Rough figures, taken from calculations and perturbed at random.

The approximate HSE06 result for the binding energy (positive if they attract) (between neutral defects) of Mg on Hf's site next to Sr on Hf's site in HfO2 (Pca21) (remark: the host may rearrange around Mg_Hf–Sr_Hf(0); the host may rearrange around Mg_Hf(0)) is about 1.61 eV.
In this work, the binding energy (positive if they attract) (between neutral defects) for Se on Si's site next to Sn on Si's site in diamond cubic Si (Fd-3m) at the approximate HSE06 level is about -0.2 eV.
In approximate HSE06, the binding energy (positive if they attract) (between neutral defects) associated with P on Si's site next to interstitial H in β-Si3N4 (P63/m) is 3.5 eV.
For Si on Ga's site next to interstitial H in InGaZnO4 (P2/m, an ordered alloy), the binding energy (positive if they attract) (between neutral defects) at the approximate HSE06 level of theory is -0.12 eV.
Evaluating the binding energy (positive if they attract) (between neutral defects) for an In atom occupying a Zn lattice site paired with an Ag atom occupying a Zn lattice site (In_Zn–Ag_Zn) in zincite (zinc monoxide) with approximate HSE06 gives about 1.3 eV.
When a Sr atom occupying a La lattice site paired with a Sr atom occupying a La lattice site (Sr_La–Sr_La) in A-type lanthanum sesquioxide (remark: the host may rearrange around Sr_La–Sr_La(0)) is treated with approximate HSE06, the binding energy (positive if they attract) (between neutral defects) is 1.5 eV.
In this work, the binding energy (positive if they attract) (between neutral defects) for a Zn atom occupying a Ga lattice site paired with a Si atom occupying a Ga lattice site (Zn_Ga–Si_Ga) in ZB gallium monoarsenide at the approximate HSE06 level is about 1.7 eV.
Note on Li in an interstitial position paired with a S atom occupying an O lattice site (Li_i–S_O) in beta-gallium sesquioxide: binding energy (positive if they attract) (between neutral defects) with approximate HSE06 is 0.30 eV.
When a N atom occupying an O lattice site paired with a Mg atom occupying a Ti lattice site (N_O–Mg_Ti) in anatase (titanium(IV) oxide) is treated with approximate HSE06, the binding energy (positive if they attract) (between neutral defects) is about 3.2 eV.
Approximate HSE06 | C on Si's site next to S on O's site in alpha-quartz SiO2 (P3221) (remark: C_Si–S_O can rearrange into a lower defect) | binding energy (positive if they attract) (between neutral defects) | 0.90 eV
Modelling Li in an interstitial position paired with a Sn atom occupying a Hf lattice site (Li_i–Sn_Hf) in monoclinic hafnium(IV) oxide with approximate HSE06, one finds that the binding energy (positive if they attract) (between neutral defects) is 1.44 eV.
In the case of Ga on Al's site next to Zn on Al's site in alpha-Al2O3 (R-3c), the binding energy (positive if they attract) (between neutral defects) from approximate HSE06 is about -0.41 eV.
Within the approximate HSE06 approximation, the binding energy (positive if they attract) (between neutral defects) for O in an interstitial position paired with antisite Si on the N sublattice (O_i–Si_N) in beta-trisilicon tetranitride (remark: Si_N–O_i can rearrange into a lower defect) takes the value about 4.2 eV.
For reference, the approximate HSE06 binding energy (positive if they attract) (between neutral defects) for a Na atom occupying a Sn lattice site paired with an In atom occupying a Sn lattice site (Na_Sn–In_Sn) in α-tin(II) oxide is about 0.26 eV.
The value we adopt for the approximate HSE06 binding energy (positive if they attract) (between neutral defects) of a Si atom occupying an In lattice site paired with a S atom occupying a P lattice site (Si_In–S_P) in zinc-blende indium monophosphide (F-43m) is about -0.7 eV.
For reference, the approximate HSE06 binding energy (positive if they attract) (between neutral defects) for a Ga atom occupying a Si lattice site paired with a C atom occupying a Si lattice site (Ga_Si–C_Si) in alpha-quartz silicon(IV) oxide is about 0.9 eV.
Q: What is the approximate HSE06 binding energy (positive if they attract) (between neutral defects) for a Mg atom occupying a Si lattice site paired with a C atom occupying a N lattice site (Mg_Si–C_N) in beta-trisilicon tetranitride (P6_3/m) (remark: C_N–Mg_Si can rearrange into a lower defect)? A: 1.20 eV.
With exchange and correlation described by approximate HSE06, the binding energy (positive if they attract) (between neutral defects) for a Zr atom occupying a Hf lattice site paired with a Sr atom occupying a Hf lattice site (Zr_Hf–Sr_Hf) in ferroelectric orthorhombic hafnium(IV) oxide is about -0.04 eV.
